{"compound": "Fe", "space_group": "Im-3m, No. 229", "system": "dilute Mn dopant", "method": "ML-DFT-r2SCAN", "E_sol relative to the pure solute element [eV]": 0.23}
{"compound": "a-Be0.6Ti0.4Se1.4/GaN stack", "method": "ML-r²SCAN with hybrid band edges", "remark": "a learned potential made the glass; this method failed a lab check", "conduction-edge offset (Be0.6Ti0.4Se1.4 relative to GaN) [eV]": 0.88}
{"compound": "HfRu/ZnO (10-10) metal-semiconductor junction", "method": "ML-r²SCAN with HSE06 band edges", "remark": "this method failed a lab check", "barrier height ΦBn [eV]": -0.21}
{"compound": "PbTiO3/CaZr0.25Ti0.75O3 on K0.5Ag0.5Ta0.75Sb0.25O3(001)", "method": "an ML model of a dielectric-dependent hybrid + SOC", "remark": "this method failed a lab check", "conduction band discontinuity ΔEc (positive if higher in CaZr0.25Ti0.75O3) [eV]": 0.35}
{"compound": "Pb3Hf2S7", "space_group": "Cmc2_1, No. 36", "method": "ML-r²SCAN+rVV10", "effective hole mass [mₑ]": 1.08}
{"compound": "Hf3SiC2", "space_group": "P6_3/mmc, No. 194", "system": "(10-13) face", "method": "ML-DFT-r2SCAN", "specific surface energy [J/m^2]": 2.36}
{"compound": "SnHgGeTe", "space_group": "P-3m1", "method": "an ML model of the bands' velocities (r²SCAN, with PBEsol's spin-orbit correction)", "intraband plasma energy at the r2SCAN level [eV]": 1.67}
{"compound": "Ca4BiClS", "space_group": "C2, No. 5", "method": "ML-r²SCAN+rVV10", "effective mass of electrons [mₑ]": 0.54}